Calculated results with some random noise added

When P on Si's site next to interstitial H in beta-Si3N4 [P63/m] is calculated with approximate HSE06 hybrid DFT, the charge-state transition level (0/2+) referenced to the VBM is 2.87 eV.